Surrogate-model predictions

| Compound | System | Method | Remark | (-1/0) charge transition level above the VBM [eV] |
|---|---|---|---|---|
| monoclinic HfO2 | pair made of Li at an interstitial site and vanadium at an interstitial site | estimated HSE06 | shallow levels aren't counted | 5.29 |